Machine-learning estimates, not calculations

compound & symmetry & system & method & binding energy of the complex for neutral pair from neutral constituents (positive means attraction) [eV] \\
\hline
monoclinic HfO$_2$ & P2$_1$/c & lutetium–tin defect pair (Lu$_{\mathrm{Hf}}$–Sn$_{\mathrm{Hf}}$) & ML-HSE06 hybrid DFT & 0.15 \\